ML estimates for possibly hypothetical materials

1. YGaO3 (space group R-3), V_{Y} center, in the growth that favours it most: ML-r²SCAN with HSE06 band edges (remark: further charges may be stable) midgap formation energy 1.32 eV
2. ZnSb2 (space group I4122), interstitial Ni: an ML model of the study of a defect (r²SCAN+rVV10, against HSE06's band edges) (remark: further charges may be stable) ΔEf of the defect at midgap under optimal growth conditions for its formation 1.02 eV
3. NiP2 (space group C2/c), P vacancy, in the growth that favours it most: ML-r²SCAN with HSE06 band edges (remark: further charges may be stable) midgap formation energy 2.65 eV
4. Cu2GeO3 (space group Cc), vanadium substituting for germanium: an ML model of the study of a defect (r²SCAN, against HSE06's band edges) (remark: further charges may be stable) ΔEf of the defect at midgap under optimal growth conditions for its formation 0.49 eV
5. NaLiSnTe2 (space group Pnma), H_{i} center: an ML model of the study of a defect (r²SCAN+rVV10, against HSE06's band edges) (remark: further charges may be stable) ΔEf of the defect at midgap under optimal growth conditions for its formation 1.58 eV
6. Y3Ga5O12 (space group Ia-3d), interstitial H: an ML model of the study of a defect (r²SCAN, against HSE06's band edges, with one trapped carrier's self-interaction removed) (remark: further charges may be stable) ΔEf of the defect at midgap under optimal growth conditions for its formation 0.60 eV
7. K2ZrSi3O9 (space group P63/m), Cl on O's site, in the growth that favours it most: ML-r²SCAN with HSE06 band edges (remark: further charges may be stable) midgap formation energy 1.09 eV
8. OSe5 (space group C2), F_{Se} center, in the growth that favours it most: ML-r²SCAN+rVV10 with HSE06 band edges (remark: further charges may be stable) midgap formation energy 1.08 eV
9. Cs3KAu6S5 (space group P31m), S on Cs's site, in the growth that favours it most: ML-r²SCAN+rVV10 with HSE06 band edges (remark: further charges may be stable) midgap formation energy 1.45 eV
10. ordered Sr0.5Ca0.5P (space group P-62m), As_{P} center, in the growth that favours it most: ML-r²SCAN+rVV10 with HSE06 band edges (remark: further charges may be stable) midgap formation energy 0.21 eV
11. SrH2 (space group Pnma), Y_{Sr} center, in the growth that favours it most: ML-r²SCAN with HSE06 band edges (remark: further charges may be stable) midgap formation energy -0.59 eV
12. Ca3MgO4 (space group Cmmm), Cl on O's site, in the growth that favours it most: ML-r²SCAN with HSE06 band edges (remark: further charges may be stable) midgap formation energy 0.41 eV